Machine-learning estimates, not calculations

According to ML-HSE06, the carbon–manganese complex (CZn–MnZn) in zinc blende ZnSe [#216] has an association energy for Fermi energy at mid-gap (positive means attraction) of 0.39 eV.

According to estimated HSE06, the copper–tantalum complex (CuAl–TaAl) in theta-Al2O3 [#12] (remark: shallow levels aren't counted) has a trap depth E_c − E_t (0/−) of 1.5 eV.

At the ML-predicted HSE06 level, B on Zr's site next to a vacancy of O in monoclinic ZrO2 [P21/c] shows an association energy for Fermi energy at the conduction band edge (positive means attraction) of 0.66 eV.

According to estimated HSE06, N on O's site next to interstitial F in β-Ga2O3 [C2/m] (remark: shallow levels aren't counted) has a trap level E_t − E_v (+/0) of 1.6 eV.

At the ML-predicted HSE06 level, the silicon–strontium complex (SiO–SrZn) in wurtzite ZnO [#186] shows an association energy for Si_O[2+] + Sr_Zn[0] ⇌ (Si_O-Sr_Zn)[2+] (positive means attraction) of 0.56 eV.

At the ML-HSE06 level, the nitrogen–platinum complex (NSi–PtSi) in 4H-SiC shows an association energy for N_Si[+] + Pt_Si[−] ⇌ (N_Si-Pt_Si)[0] (positive means attraction) of 1.13 eV.

At the ML-HSE06 level, the lanthanum–selenium complex (LaSc–SeO) in cubic Sc2O3 [#206] shows an association energy for La_Sc[+] + Se_O[4+] ⇌ (La_Sc-Se_O)[5+] (positive means attraction) of 0.07 eV.

According to ML-predicted HSE06, B on Al's site next to Sn on Al's site in wurtzite AlN [P63mc] has an association energy for B_Al[0] + Sn_Al[−] ⇌ (B_Al-Sn_Al)[−] (positive means attraction) of 0.72 eV.